# Properties predicted by machine learning

Calculations on a neutral Co vacancy (V_{Co}) in BeCo3Si2 (P212121) (μ_Co at the Co-rich limit) with ML-r²SCAN yield a formation energy E_f of 1.07 eV.

With ML-HSE06, we obtain for AuF6In (R-3) a high-frequency dielectric constant of 2.68.

With ML-r2SCAN+rVV10 with HSE06 band edges, we obtain for Ag2GeS3 (100) with a hexagonal BN (0001) overlayer a valence-band edge of the film above that of the substrate of -0.71 eV.

Calculations on ZnPt2Se3 (P-3m1) with ML-r²SCAN yield an estimated bandgap of 0.00 eV.

Calculations on Tm2O3 (110) on GaAs (110), lattice match 2 with ML-r2SCAN+rVV10 (remark: this method failed a lab check) yield a W_sep of 0.94 J/m2.

With ML-r2SCAN+rVV10, we obtain for CaFO3V (P-3) a formation enthalpy of -3.19 eV per atom.

With ML-r2SCAN+rVV10, we obtain for TiN(001) on LaGaO3(010) (orthorhombic perovskite structure) (remark: this method failed a lab check) a W_sep of 2.12 J/m2.

With an ML model of a dielectric-dependent hybrid + SOC, we obtain for the SrxCa1−xTiO3 (x = 0.5)–NaTaxNb1−xO3 (x = 0.25) heterointerface, strained to NaNbO3 (001) (remark: this method failed a lab check) a valence-band edge of the first layer above that of the second layer of 0.35 eV.